{"formula": "TiB/AlN (0001) Schottky contact", "xc": "ML-r²SCAN with HSE06 band edges", "remark": "this method failed a lab check", "electron barrier height [eV]": 2.9}
{"formula": "amorphous Zr0.49Al0.36Ti0.15O1.82", "xc": "ML-r²SCAN with HSE06's shift", "remark": "a learned potential made the glass; this method failed a lab check", "estimated optical band gap Eg from the Tauc plot [eV]": 4.4}
{"formula": "Tb3Sc12Co33Si7", "sg": "I41/amd", "xc": "ML-r2SCAN", "B0 [GPa]": 142}
{"formula": "amorphous Nb68Lu32 oxide", "xc": "ML-r²SCAN+rVV10", "remark": "a learned potential made the glass", "energy of formation [eV/atom]": -3.1}